Values estimated by a neural network for known or invented materials.

Q: What does ML-r²SCAN+rVV10 with HSE06 band edges give for Pm-3m PdCu3(110) on I-42m Cu2WS4(001) (remark: this method failed a lab check)?
A: The Schottky barrier height for electrons is 0.6 eV.

Task: estimate the ML-r²SCAN+rVV10 with HSE06 band edges result for SnO2(100) (P4_2/mnm) covered by HfB2(0001) (P6/mmm), fit 2 (remark: this method failed a lab check).
Answer: Schottky barrier height for electrons -0.6 eV

Q: What does ML-r²SCAN+rVV10 with HSE06 band edges give for Fm-3m ThN(100) on I-42d CuInSe2(110) (remark: this method failed a lab check)?
A: The Schottky barrier height for electrons is -0.1 eV.

Q: What does ML-r²SCAN+rVV10 with HSE06 band edges give for ZrO2(100) (P4_2/nmc) covered by Cu(111) (Fm-3m), fit 4 (remark: this method failed a lab check)?
A: The Schottky barrier height for electrons is 2.0 eV.

Task: estimate the ML-r²SCAN+rVV10 with HSE06 band edges result for Ag5SbS4(010) (Cmc2_1) covered by YSi2(101) (I4_1/amd) (remark: this method failed a lab check).
Answer: Schottky barrier height for electrons 0.6 eV

Q: What does ML-r²SCAN+rVV10 with HSE06 band edges give for I4/mmm In(101) on Fd-3m Y2Ti2O7(100) (remark: this method failed a lab check)?
A: The Schottky barrier height for electrons is 0.7 eV.

Task: estimate the ML-r²SCAN+rVV10 with HSE06 band edges result for RbSmO2(10-14) (R-3m) covered by Ta3Al2C(100) (P4_132), fit 2 (remark: this method failed a lab check; 4f levels left out).
Answer: Schottky barrier height for electrons 0.9 eV

Q: What does ML-r²SCAN+rVV10 with HSE06 band edges give for P63/mmc Re(10-10) on Fm-3m PbSe(100) (remark: this method failed a lab check)?
A: The Schottky barrier height for electrons is -0.1 eV.